A fitted model's guesses for known or invented materials.

formula & functional & remark & Schottky barrier height for electrons [eV] \\
\hline
film of cubic Pd (100) on cubic ScF$_3$ (100) & ML-r²SCAN+rVV10 with HSE06 band edges & this method failed a lab check & 2.40 \\
film of orthorhombic PtSi (100) on orthorhombic BeAl$_2$O$_4$ (101), coincidence cell 2 & ML-r²SCAN+rVV10 with HSE06 band edges & this method failed a lab check & 4.11 \\
P6/mmm TaB2(0001) on Pnma MoO3(100) & ML-r²SCAN+rVV10 with HSE06 band edges & this method failed a lab check & 0.18 \\
Fm-3m Ag(110) on R-3m CaCN2(01-12) & ML-r²SCAN+rVV10 with HSE06 band edges & this method failed a lab check & 2.59 \\
film of tetragonal Gd$_2$BiO$_2$ (001) on cubic TiNiSn (100) & ML-r²SCAN+rVV10 with HSE06 band edges & this method failed a lab check; 4f levels left out & 0.05 \\
film of tetragonal CoSn$_2$ (101) on orthorhombic GeSe (001) & ML-r²SCAN+rVV10 with HSE06 band edges & this method failed a lab check & 0.90 \\
film of orthorhombic Mo$_2$C (010) on hexagonal CrSi$_2$ (10$\bar{1}$0) & ML-r²SCAN+rVV10 with HSE06 band edges & this method failed a lab check & 1.07 \\
film of hexagonal BaAg$_5$ (10$\bar{1}$0) on rhombohedral InF$_3$ (10$\bar{1}$4), coincidence cell 2 & ML-r²SCAN+rVV10 with HSE06 band edges & this method failed a lab check & 0.35 \\
film of hexagonal La (0001) on hexagonal YSF (0001) & ML-r²SCAN+rVV10 with HSE06 band edges & this method failed a lab check & 0.22 \\
film of cubic Ni$_3$Ge (100) on orthorhombic AlGaN$_2$ (010) [wurtzite (10-10)] & ML-r²SCAN+rVV10 with HSE06 band edges & this method failed a lab check & 2.21 \\
Pm-3m YMg(110) on P3121 GeO2(10-10) & ML-r²SCAN+rVV10 with HSE06 band edges & this method failed a lab check & 0.34 \\
Cmcm CrB(010) on P42/nmc ZrO2(001) & ML-r²SCAN+rVV10 with HSE06 band edges & this method failed a lab check & 1.44 \\
film of hexagonal Zr$_5$Si$_3$ (0001) on cubic BaF$_2$ (111) & ML-r²SCAN+rVV10 with HSE06 band edges & this method failed a lab check & 1.77 \\
film of cubic VH$_2$ (111) on cubic Sr$_3$BiN (110) & ML-r²SCAN+rVV10 with HSE06 band edges & this method failed a lab check & 0.92 \\
film of trigonal HfTe$_2$ (0001) on cubic ThNiSn (110) & ML-r²SCAN+rVV10 with HSE06 band edges & this method failed a lab check & 0.04 \\
P6322 Ni3N(0001) on F-43m CdSe(100) & ML-r²SCAN+rVV10 with HSE06 band edges & this method failed a lab check & 0.29 \\
film of hexagonal TaS$_2$ (0001) on KMnBr$_3$ (111) [Pm$\bar{3}$m] & ML-r²SCAN+rVV10 with HSE06 band edges & this method failed a lab check & 3.19 \\
P-6m2 WC(10-10) on Ibam Ba2ZnAs2(010) & ML-r²SCAN+rVV10 with HSE06 band edges & this method failed a lab check & 0.56 \\
P63/mcm Ti5Si3(10-10) on Ia-3d Y3Al5O12(110) & ML-r²SCAN+rVV10 with HSE06 band edges & this method failed a lab check & 1.20 \\
film of tetragonal NbGa$_3$ (001) on orthorhombic InGaN$_2$ (100) [wurtzite (11-20)] & ML-r²SCAN+rVV10 with HSE06 band edges & this method failed a lab check & -0.16 \\
film of hexagonal WN (10$\bar{1}$2) on orthorhombic CaCl$_2$ (010) & ML-r²SCAN+rVV10 with HSE06 band edges & this method failed a lab check & 2.76 \\
film of tetragonal TiGa$_3$ (112) on rhombohedral MgCN$_2$ (01$\bar{1}$2) & ML-r²SCAN+rVV10 with HSE06 band edges & this method failed a lab check & 2.16 \\
film of cubic Co$_2$MnSi (110) on tetragonal BiOF (001) & ML-r²SCAN+rVV10 with HSE06 band edges & this method failed a lab check & 0.71 \\
P-3m1 PtTe2(0001) on Pm-3m ScF3(100) & ML-r²SCAN+rVV10 with HSE06 band edges & this method failed a lab check & 1.52 \\